Estimated by a model fitted to DFT

We ran estimated r2SCAN+rVV10 on TbZn(110) on a Sr3SnO(110) substrate and found that its work of separation is 1.3 J m-2.

When P63/mmc Ti(10-11) on R-3m MgCN2(11-20) is calculated with estimated r2SCAN+rVV10 (remark: this method failed a lab check: work of separation), the work of separation is 2.3 J m-2.

When GdNbO4(010) on a MgTi2O5(001) substrate is calculated with estimated r2SCAN+rVV10, the work of separation is 1.1 J m-2.

We ran estimated r2SCAN+rVV10 on VNi3(112) on a MnPd(110) substrate and found that its work of separation is 3.9 J m-2.

When SrMg(110) on a Sr3GeO(100) substrate is calculated with estimated r2SCAN+rVV10 (remark: this method failed a lab check: work of separation), the work of separation is 0.7 J m-2.

We ran estimated r2SCAN+rVV10 on P6222 NbSi2(0001) on Aea2 Si2CN4(100) (remark: this method failed a lab check: work of separation) and found that its work of separation is 1.7 J m-2.

When Y4C5(010) on a PdTe(10-10) substrate is calculated with estimated r2SCAN+rVV10, the work of separation is 1.9 J m-2.

We ran estimated r2SCAN+rVV10 on cubic ZrO2(110) on an AgI(110) substrate and found that its work of separation is 0.6 J m-2.